{"compound": "amorphous (B2O3)0.5(Al2O3)0.254(SiO2)0.246", "method": "ML-r²SCAN+rVV10", "remark": "a learned potential made the glass", "Young's modulus (Y) [GPa]": 50.9}
{"compound": "amorphous (Y2O3)0.536(Ta2O5)0.25(HfO2)0.125(MgO)0.089", "method": "ML-r²SCAN+rVV10", "remark": "a learned potential made the glass", "Young's modulus (Y) [GPa]": 115}
{"compound": "amorphous (GeO2)0.91(TiO2)0.09", "method": "ML-r²SCAN+rVV10", "remark": "a learned potential made the glass", "Young's modulus (Y) [GPa]": 43.9}
{"compound": "amorphous Si78H22 (ρ = 2.074 g/cm³)", "method": "ML-r²SCAN+rVV10", "remark": "a learned potential made the glass", "Young's modulus (Y) [GPa]": 84}
{"compound": "amorphous Ni69Au21B10 (at.%)", "method": "ML-r²SCAN", "remark": "a learned potential made the glass; the modulus is about 15% above a fully relaxed glass's", "Young's modulus (Y) [GPa]": 94}
{"compound": "amorphous Co25B42Fe33", "method": "ML-r²SCAN", "remark": "a learned potential made the glass; the modulus is about 15% above a fully relaxed glass's", "Young's modulus (Y) [GPa]": 227}
{"compound": "amorphous Ga3Ge24Sb13Se60 (at.%)", "method": "ML-r²SCAN+rVV10", "remark": "a learned potential made the glass", "Young's modulus (Y) [GPa]": 20.3}
{"compound": "amorphous (Al2O3)0.275(SrO)0.423(La2O3)0.134(SiO2)0.169", "method": "ML-r²SCAN+rVV10", "remark": "a learned potential made the glass", "Young's modulus (Y) [GPa]": 77}
{"compound": "amorphous Al35Nb31Mg18Mo16 oxide", "method": "ML-r²SCAN+rVV10", "remark": "a learned potential made the glass", "Young's modulus (Y) [GPa]": 92}
{"compound": "amorphous Ge71Se17S12 (at.%)", "method": "ML-r²SCAN+rVV10", "remark": "a learned potential made the glass", "Young's modulus (Y) [GPa]": 56}
{"compound": "amorphous Ge25In22Te49S4", "method": "ML-r²SCAN+rVV10", "remark": "a learned potential made the glass", "Young's modulus (Y) [GPa]": 28.9}
{"compound": "amorphous (HfO2)0.558(Al2O3)0.211(Y2O3)0.15(ZrO2)0.082", "method": "ML-r²SCAN+rVV10", "remark": "a learned potential made the glass", "Young's modulus (Y) [GPa]": 140}
{"compound": "amorphous (ZrO2)0.43(HfO2)0.3(TeO2)0.27", "method": "ML-r²SCAN+rVV10", "remark": "a learned potential made the glass", "Young's modulus (Y) [GPa]": 98}
{"compound": "amorphous Ge0.61Lu0.26Mg0.08Sr0.05O1.588N0.101", "method": "ML-r²SCAN+rVV10", "remark": "a learned potential made the glass", "Young's modulus (Y) [GPa]": 86}
{"compound": "amorphous Si0.72Bi0.14La0.09Al0.05O1.029N0.554", "method": "ML-r²SCAN+rVV10", "remark": "a learned potential made the glass", "Young's modulus (Y) [GPa]": 107}
{"compound": "amorphous Sr0.72Al0.28O0.57N0.38", "method": "ML-r²SCAN+rVV10", "remark": "a learned potential made the glass", "Young's modulus (Y) [GPa]": 65}
{"compound": "amorphous Ca13Si72C15 (at.%, ρ = 2.488 g/cm³)", "method": "ML-r²SCAN+rVV10", "remark": "a learned potential made the glass", "Young's modulus (Y) [GPa]": 116}
{"compound": "amorphous Al0.86Ti0.14O1.181N0.259", "method": "ML-r²SCAN+rVV10", "remark": "a learned potential made the glass", "Young's modulus (Y) [GPa]": 170}
{"compound": "amorphous B56P23Ta21 oxide", "method": "ML-r²SCAN+rVV10", "remark": "a learned potential made the glass", "Young's modulus (Y) [GPa]": 52.7}
{"compound": "amorphous Bi37Si22Te41 (at.%)", "method": "ML-r²SCAN+rVV10", "remark": "a learned potential made the glass", "Young's modulus (Y) [GPa]": 24.1}
{"compound": "amorphous Ca0.36Al0.34Si0.3O0.414N0.704", "method": "ML-r²SCAN+rVV10", "remark": "a learned potential made the glass", "Young's modulus (Y) [GPa]": 136}
{"compound": "amorphous Ti10Ta6Si26P58 (at.%)", "method": "ML-r²SCAN", "remark": "a learned potential made the glass; the modulus is about 15% above a fully relaxed glass's", "Young's modulus (Y) [GPa]": 88}
{"compound": "amorphous Ga57P32Al11 oxide", "method": "ML-r²SCAN+rVV10", "remark": "a learned potential made the glass", "Young's modulus (Y) [GPa]": 76}
{"compound": "amorphous Si63B27Mo10 oxynitride with 64% N", "method": "ML-r²SCAN+rVV10", "remark": "a learned potential made the glass", "Young's modulus (Y) [GPa]": 158}
{"compound": "amorphous (ZnO)0.38(MgO)0.32(SnO2)0.3", "method": "ML-r²SCAN+rVV10", "remark": "a learned potential made the glass", "Young's modulus (Y) [GPa]": 118}
{"compound": "amorphous (SnO2)0.798(Ga2O3)0.156(MgO)0.046", "method": "ML-r²SCAN+rVV10", "remark": "a learned potential made the glass", "Young's modulus (Y) [GPa]": 131}
{"compound": "amorphous (In2O3)0.685(ZnO)0.198(Ga2O3)0.072(Al2O3)0.045", "method": "ML-r²SCAN+rVV10", "remark": "a learned potential made the glass", "Young's modulus (Y) [GPa]": 109}
{"compound": "amorphous Fe68B25N7 (at.%)", "method": "ML-r²SCAN", "remark": "a learned potential made the glass; the modulus is about 15% above a fully relaxed glass's", "Young's modulus (Y) [GPa]": 194}
{"compound": "amorphous Ni42C58 at 2.770 g/cm³", "method": "ML-r²SCAN+rVV10", "remark": "a learned potential made the glass", "Young's modulus (Y) [GPa]": 287}
{"compound": "amorphous (Al2O3)0.56(Y2O3)0.22(Bi2O3)0.22", "method": "ML-r²SCAN+rVV10", "remark": "a learned potential made the glass", "Young's modulus (Y) [GPa]": 101}
{"compound": "amorphous P29Se71 (at.%)", "method": "ML-r²SCAN+rVV10", "remark": "a learned potential made the glass", "Young's modulus (Y) [GPa]": 14.0}
{"compound": "amorphous (SiO2)0.68(SnO2)0.15(CaO)0.11(ZrO2)0.06", "method": "ML-r²SCAN+rVV10", "remark": "a learned potential made the glass", "Young's modulus (Y) [GPa]": 71}